Surrogate-model predictions

We ran ML-r2SCAN+rVV10 on a film of CsAgO (110) on CsF (100) and found that its ideal work of separation is 0.2 J/m^2.
When a film of AuSn (0001) on trigonal La2O3 (01-11) is calculated with ML-r2SCAN+rVV10 (remark: this method failed a lab check: work of separation), the ideal work of separation is 0.9 J/m^2.